Estimates, from a fitted model

In contrast, B₈Cd₁₂O₅₈Si₁₇ has an ML-estimated fundamental band gap of 5.65 eV. In contrast, Al₃Fe₄O₁₂Y has an ML-estimated fundamental band gap of 2.49 eV. In contrast, Nd₀.₈₃La₁.₁₇Zr₂O₇ has an ML-estimated fundamental band gap of 5.09 eV. In contrast, Re₂Se₃.₂Sb₀.₈O₁₃ (space group P1̄) has an ML-estimated fundamental band gap of 2.78 eV. In contrast, Sr₁.₈₈Ca₀.₁₂Sb₂O₇ has an ML-estimated fundamental band gap of 4.14 eV. In contrast, AgMg₃PS₆ has an ML-estimated fundamental band gap of 3.12 eV. In contrast, Cd₀.₂₉Zn₀.₅S₀.₇₁Se₀.₅ has an ML-estimated fundamental band gap of 2.18 eV. In contrast, B₄Ho₃Na₃S₁₂ has an ML-estimated fundamental band gap of 3.42 eV. In contrast, Mg₁.₉Ca₀.₁Ge has an ML-estimated fundamental band gap of 0.92 eV. In contrast, BiSBr0.11Cl0.89 has an ML-estimated fundamental band gap of 1.92 eV. In contrast, AlCu₀.₁Ag₀.₉Hg₂Te₄ has an ML-estimated fundamental band gap of 0.74 eV. In contrast, Ga₀.₆₁₅Cu₀.₆₄₅Si₀.₀₃₀₄Ge₀.₃₄₉₆S₂ (space group I4̄2d) has an ML-estimated fundamental band gap of 2.67 eV.